Surrogate-model predictions

| Crystal | Theory | Remark | Work of separation [J/m²] |
|---|---|---|---|
| I41/amd ZrSiO4(110) on R-3m CsICl2(10-11) | ML-estimated r2SCAN+rVV10 | - | 0.66 |
| I4/mmm MoSi2(101) on I4/mmm TaNi2(110) | ML-estimated r2SCAN+rVV10 | - | 4.35 |
| SrRuO3(100) [Pnma] with a Hf5Te4(100) [I4/m] overlayer | ML-estimated r2SCAN+rVV10 | - | 1.99 |
| AgAlSe2(101) [I-42d] with a MgF2(110) [P42/mnm] overlayer | ML-estimated r2SCAN+rVV10 | - | 0.73 |
| CaMg2As2(10-11) [P-3m1] with a Ta2Ni(110) [I4/mcm] overlayer | ML-estimated r2SCAN+rVV10 | this method failed a lab check: work of separation | 2.21 |
| CoGe(100) [C2/m] with a Pd4Se(001) [P-421c] overlayer | ML-estimated r2SCAN+rVV10 | - | 3.62 |
| LuIr2(111) [Fd-3m] with a Ni2In3(10-10) [P-3m1] overlayer | ML-estimated r2SCAN+rVV10 | - | 3.46 |
| WSe2(0001) [P63/mmc] with a Ta2C(01-11) [P-3m1] overlayer | ML-estimated r2SCAN+rVV10 | this method failed a lab check: work of separation | 1.01 |
| NaCl(110) [Fm-3m] with a LaScO3(001) [Pnma] overlayer | ML-estimated r2SCAN+rVV10 | - | 0.91 |
| Ir(111) [Fm-3m] with a Zr2Ni(110) [I4/mcm] overlayer | ML-estimated r2SCAN+rVV10 | - | 5.76 |
| C(110) [Fd-3m] with an IrO2(100) [P42/mnm] overlayer | ML-estimated r2SCAN+rVV10 | this method failed a lab check: work of separation | 3.99 |
| Y(0001) coating on ZrN(110) (rock salt type) | ML-estimated r2SCAN+rVV10 | this method has passed no lab check, and failed one on pairs that react | 3.47 |
| Nb5B6(010) [Cmmm] with a MgAu(110) [Pm-3m] overlayer | ML-estimated r2SCAN+rVV10 | - | 2.95 |
| P63/mmc Zr(0001) on Fd-3m YPt2(100) | ML-estimated r2SCAN+rVV10 | - | 3.83 |
| InAs(110) [F-43m] with a PtAl(110) [P213] overlayer | ML-estimated r2SCAN+rVV10 | this method failed a lab check: work of separation | 1.68 |
| Ag2SeO4(001) [Fddd] with a Ti3SiC2(0001) [P63/mmc] overlayer | ML-estimated r2SCAN+rVV10 | this method failed a lab check: work of separation | 6.01 |
| Ag(001) on MoSi2(101) (molybdenum disilicide structure) | ML-estimated r2SCAN+rVV10 | this method has passed no lab check, and failed one on pairs that react | 2.37 |
| Im-3m W(100) on R-3c AlF3(11-20) | ML-estimated r2SCAN+rVV10 | this method failed a lab check: work of separation | 1.04 |
| NbN(10-12) [P-6m2] with a CuAu(001) [P4/mmm] overlayer | ML-estimated r2SCAN+rVV10 | - | 3.82 |
| SnTe(100) [Fm-3m] with a Nb2Se(100) [C2/m] overlayer | ML-estimated r2SCAN+rVV10 | this method failed a lab check: work of separation | 1.17 |
| TmIn3(100) [Pm-3m] with a HfMo2(100) [Fd-3m] overlayer | ML-estimated r2SCAN+rVV10 | - | 3.24 |
| I-42m Cu2CdSiTe4(103) on I-42d AgAlSe2(103) | ML-estimated r2SCAN+rVV10 | - | 0.91 |
| Rb2PtCl6(110) [Fm-3m] with a Ca3SnO(110) [Pm-3m] overlayer | ML-estimated r2SCAN+rVV10 | - | 1.47 |
| ScGe(010) [Cmcm] with a Nb3Te4(10-10) [P63/m] overlayer | ML-estimated r2SCAN+rVV10 | - | 1.25 |
| Ta5Si3(211) [I4/mcm] with a Mo3Si(100) [Pm-3n] overlayer | ML-estimated r2SCAN+rVV10 | - | 4.56 |
| HoMg(110) [Pm-3m] with a LaRh2(100) [Fd-3m] overlayer | ML-estimated r2SCAN+rVV10 | - | 3 |
| Ga(001) [Cmce] with a TiW(100) [Fd-3m] [bcc (100)] overlayer | ML-estimated r2SCAN+rVV10 | - | 3.53 |
| Ra(110) [Im-3m] with a Nb3Sn(100) [Pm-3n] overlayer | ML-estimated r2SCAN+rVV10 | - | 1.55 |
| P-421c Pd4S(001) on Pm-3m TbMg(100) | ML-estimated r2SCAN+rVV10 | - | 4.33 |
| Pr(0001) [P63/mmc] with a HfSi2(001) [Cmcm] overlayer | ML-estimated r2SCAN+rVV10 | - | 2.7 |
| CoAl(110) coating on WC-terminated W2C(110) (ζ-Fe2N type) | ML-estimated r2SCAN+rVV10 | this method has passed no lab check, and failed one on pairs that react | 3.8 |
| Fm-3m Ag(110) on P4/nmm LaCuOS(001) | ML-estimated r2SCAN+rVV10 | this method failed a lab check: work of separation | 1.65 |